Estimates, from a fitted model

Columns: ML-estimated indentation hardness [gigapascals]; ML-estimated thermal conductivity λ [W m⁻¹ K⁻¹]; ML-estimated ΔH_f [eV/atom]; ML-estimated melting temperature [K]
VCu6GeS8: 3.2, 2.70, -0.49, 1205
VSi4: 11, 21.9, -0.26, 1662
SiIr2B: 12, 18.1, -0.45, 1729
Hf1.9Ni2Sn1.1: 10, 14.6, -0.60, 1755
Mg4TeSe2S: 1.6, 3.42, -1.42, 1534
YbMg2As2: 5.2, 3.57, -1.07, 1733
BaCuBiSe3: 1.3, 0.496, -0.98, 1123
CaZnGe: 3.3, 3.16, -0.52, 1287